Surrogate-model predictions

According to ML-predicted r²SCAN+rVV10, orthorhombic Ag3Sn(021) on a cubic LaTe(100) substrate has an ideal work of separation (W_sep) of 1.29 J/m².

According to ML-predicted r²SCAN+rVV10, orthorhombic CrB4(001) on a trigonal PbSb2O6(10-11) substrate (remark: this method failed a lab check: work of separation) has an ideal work of separation (W_sep) of 2.24 J/m².

At the ML-predicted r²SCAN+rVV10 level, Pb(111)/Ti-terminated Ti5Si3(0001) (Mn5Si3 type) (remark: this method has passed no lab check, and failed one on pairs that react) shows a separation work of 1.94 J/m².

According to ML-predicted r²SCAN+rVV10, Fm-3m AgCl(100) on P-3m1 Er2O2Se(01-11) has an ideal work of separation (W_sep) of 0.83 J/m².

According to ML-predicted r²SCAN+rVV10, P-4m2 AlGaAs2(112) [zincblende (110)] on R-3m NaInSe2(10-14) has an ideal work of separation (W_sep) of 0.61 J/m².

According to ML-predicted r²SCAN+rVV10, Cmcm Nb2B3(010) on Cmcm BaPdS2(010) (remark: this method failed a lab check: work of separation) has an ideal work of separation (W_sep) of 2.27 J/m².

At the ML-predicted r²SCAN+rVV10 level, Pcca BiGaO3(010) on I-4 ZnGa2S4(100) shows an ideal work of separation (W_sep) of 0.3 J/m².

At the ML-predicted r²SCAN+rVV10 level, cubic YAg(111) on a hexagonal Y5Ge3(0001) substrate shows an ideal work of separation (W_sep) of 2.42 J/m².